Estimates, from a fitted model

Columns: ML-estimated C11 [GPa]; ML-estimated formation enthalpy [eV/atom]; ML-estimated room-temperature thermal conductivity [W/(m K)]; ML-estimated bulk modulus [GPa]; ML-estimated melting point [K]
Zn0.9725Mg0.0275S, 110 -1.1 11.5 76 1831
Au0.99Pd0.01, 190 0.01 286 180 1330
CrGeRu, 270 -0.23 6.3 180 1583
CuMg (Pm-3m), 90 -0.10 192 69 1031
Y6LuSi4Rh4, 160 -1.0 4.50 100 1677
Nb0.8Mo0.2 (Im-3m), 280 -0.06 50 190 2436
LuZr0.9Nb0.1O3, 320 -3.7 2.42 170 2521
Ga0.96In0.04Te, 47 -0.52 4.46 30 1043
Ru3Mn3Nd2O12, 250 -2.1 2.96 160 1621
SrLiF3, 130 -3.8 3.51 79 1239
H8N6Zn5, 69 -0.30 6.9 46 854
Ni3Lu, 220 -0.41 19.2 140 1632
Mo3Sb2.96Te4.04, 130 -0.23 3.47 69 1427
Ce(MoS4)2, 62 -0.9 1.56 27 1115
Mn6Ga5, 170 -0.19 11.1 100 1219
YbPO3.8S0.2, 240 -3.2 4.33 130 1783
Sc0.752Fe0.188O, 290 -3.3 5.5 170 2210
Cu2FeAl, 150 -0.13 41.0 130 1238
Cu0.99Au0.01, 170 -0.01 370 140 1327
Ta0.96Re0.04, 290 -0.04 35.5 210 3022
Ga0.9Ge0.1As, 110 -0.37 10.0 74 1292
Hg2CsF5, 70 -1.9 0.77 42 773
Fe0.2Mn0.8, 160 -0.04 9.7 120 1395
CeRu4Ga12, 200 -0.43 4.02 120 1357
TmKO2, 210 -3.1 5.5 90 2209
Sc2B3As3P2, 230 -0.65 15.7 110 1565
CdB3As5O18, 120 -1.7 4.72 60 1072
ZrCl0.7F0.3O0.43, 150 -2.5 2.29 66 1457
RbCaCl3, 52 -2.6 1.56 24 1032
BaSc3IF10, 120 -3.9 1.84 51 1281
TiSn, 170 -0.43 4.42 100 1579
Ti0.1Hf0.9C0.94, 490 -1.1 29.2 240 3815